Estimates, from a fitted model

For each compound: ML-estimated fundamental band gap [eV]; ML-estimated bulk modulus [gigapascals]
Lu0.4Yb0.6VO4 3.66 150
TeCl2 (tellurium dichloride) (Pnma) 2.42 15
NaAlSiSe4 3.35 24
P0.83As0.17 0.17 28
Bi0.5Sb1.5Te4Pb 0.22 40
Al0.22In0.78P 1.94 74
V0.9Li0.1Mg2N3 2.46 110
RbZn4Al5Te12 2.29 27
K4(HfSe5)3 1.90 25
P-3m1 YbMn2Sb1.84P0.16 0.32 43
PdSe0.85O0.15S 0.91 40
Fm-3m Sr2SmSbO6 4.04 140
Zn0.5Mg0.5Se 3.37 57
La1.8Ca0.2VCoO6 0.60 150
RbBi(SO4)2 4.04 35
NaHo0.95Gd0.05GeS4 3.02 38
K3Fe2P3O12 2.43 62
Pnma HfSnS2.85O0.15 1.44 33
LiNd2HO3 3.69 100
Er3Fe5Si2O15 2.18 160
LiZrHO3 5.22 90
P3_1 LaZrBO5 5.41 150
Na5AlSe4 3.01 27
P4_2/mnm TiTa0.75Sn0.25O4 3.13 190
Tl4PbS3 0.85 24
HMgVO4 3.39 78
InSb1.7Bi0.3S4Cl 1.72 32
NaFeCr4O8 1.92 160
SrPH3O5 7.21 49
CrNdSe3 0.72 90
Mn0.95Zn0.05Br2O6 2.50 24
ZnSc2O4 5.06 170